Learned estimates of DFT results for materials that may not exist (not first-principles results):

* NaPt2S3 (R-3m), for T = 300 K: ML-DFT-r2SCAN off-diagonal contribution to lattice thermal conductivity in percent 3.2
* SrCeIr4Ni4 (P4/mmm): ML-DFT-r2SCAN net magnetization 0.009 μ_B/atom
* CsGa(CO3)2 (R-3): ML-DFT-r2SCAN energy of cohesion 5.34 eV/atom
* Tl4CS4 (Cc): ML-r²SCAN+rVV10 and r²SCAN ΣI_IR 4357 km/mol
* La2NiN3 (Immm): ML-DFT-r2SCAN absolute DOS spin polarization at EF 16.8 %
* Cs3Li2Zn10Cl25 (P2/c): ML-r²SCAN+rVV10 C13 14 GPa
* junction between AlxGa1−xSb (x = 0.875) and GaSb on a (110) AlSb substrate: ML-HSE06 + SOC predicted bandgap of Al0.875Ga0.125Sb 1.47 eV
* CaGaMnO6 (P-31c): ML-r²SCAN shifted to the HSE06 gap absorption coefficient at 589 nm from direct transitions 17.4 per μm
* SnAs3 (Pmmn): ML-r²SCAN+rVV10 Im ε_inter at ħω = 0.75 eV 18.4
* RbPb(YF4)3 (Cm): ML-r²SCAN shifted to the HSE06 gap refractive index n (λ = 589 nm) 1.59
* Pt2ZnAl (P21): ML-r²SCAN+rVV10 unscreened plasma energy (minimum over polarisation directions) 4.10 eV
* MgFeP4O12 (C2/c), neutral point defect V_O: ML-r²SCAN+U change in net spin moment caused by a single vacancy 0.009 μ_B
* film of PrHg(110) on LaCuOS(102): ML-r²SCAN+rVV10 shortest distance across the interface 2.36 angstrom
* CeRu3Fe2 (P6/mmm): ML-DFT-r2SCAN C13 127 GPa
* CsAuI4 (C2/c): ML-r²SCAN+rVV10 F_vib including zero-point energy at 1000 K -630 meV/atom
* Li2Zn2Ga2S7 (P21212), for T = 300 K: ML-DFT-r2SCAN 4ph percentage of the scattering rate of heat-carrying modes 9.0
* Pt12Zn3Ge (P4/mmm): ML-DFT-r2SCAN maximum plasma frequency 4.72 eV
* ZnNi2O3 (Immm), at 300 K: ML-r²SCAN+U c-axis lattice thermal conductivity 20.6 W m⁻¹ K⁻¹
* Sr2Ag3Zn4V (P-4m2): ML-DFT-r2SCAN Im ε_inter at ħω = 2 eV 15.9
* Tl2HfO3 (Cmc21), (510) surface plane: ML-DFT-r2SCAN tensile surface stress τ averaged over in-plane directions 0.11 N/m
* Zr3Ti3ZnNi2AgIr2 (Immm): ML-DFT-r2SCAN atomic volume 16.4 A^3/atom
* Y2AuI2 (R-3m): ML-r²SCAN+rVV10 crystallographic density Dx 6.50 g cm⁻³
* DyTh10Ge2Mo2C9 (P4/mmm): ML-DFT-r2SCAN Im ε_inter at ħω = 3 eV 12.4
* Ca2IrC (I-42d): ML-DFT-r2SCAN worst-axis ρ0λ 56 ×10⁻¹⁶ Ω m²